* CoGeOS in Pca21: ML-r²SCAN energy of zero-point lattice vibrations 46.2 meV per atom
* trigonal WCoSrO6 in P312: ML-r2SCAN+U shifted to the HSE06 gap birefringence at 589 nm 0.30
* trigonal CaCr2HCI3 in P-3m1: ML-r2SCAN+rVV10 conduction-band effective mass along c 3.8 m_e
* tetragonal Y2SnSbPtAu in I-4: ML-r²SCAN Young's modulus E 120 GPa